Approximate values: calculated results with some random noise added.

For H interstitial migration in rutile TiO2 (P42/mnm, charge state +1) (remark: The test that the top is a first-order saddle didn't settle), the approximate HSE06 migration barrier (along [0 0 1]) is 0.7 eV.
For Be on B's site next to O on N's site in BN (F-43m), the binding energy (positive if they attract) (between neutral defects) at the approximate HSE06 level of theory is 6.4 eV.
Property: migration barrier (along [0 0 1]); system: Fe interstitial migration in orthorhombic Si2N2O (Cmc21, charge state +2, unpaired electrons: 4); approximate HSE06 value: about 0.84 eV.
Turning to the BAs(110) (F-43m)/SrSnO3(001) (Pnma) heterointerface, the approximate r2SCAN+rVV10 with HSE06 band edges valence offset (film less substrate) amounts to 3.8 eV.
We report the approximate HSE06 partition energy (inside Al0.25Ga0.75N less inside GaN) for the Be-for-Al or Be-for-Ga substitution at the heterointerface of Al0.25Ga0.75N on (0001)-oriented GaN (2.85×10¹⁴ per cm²) as about 0.0 eV.
The approximate HSE06 prediction for the shift of the band offsets (Al0.25Ga0.75As less GaAs) of substitutional P on the As site at the Al0.25Ga0.75As/GaAs(001) interface (1.56×10¹⁴ per cm²) is about -0.01 eV.
In approximate HSE06+SOC, the electron barrier from the first layer into the second associated with the Cd0.1875Mg0.8125S0.3125Te0.6875/GaSb interface, (110) orientation, at the in-plane lattice constant of GaSb (remark: this method failed a lab check: barrier for electrons) is about -0.27 eV.
This section concerns a nearest-neighbor H_i–V_O pair in monoclinic HfO2 (remark: the atom fills the vacancy), whose binding energy (positive if they attract) (between neutral defects) in approximate HSE06 is 3.27 eV.
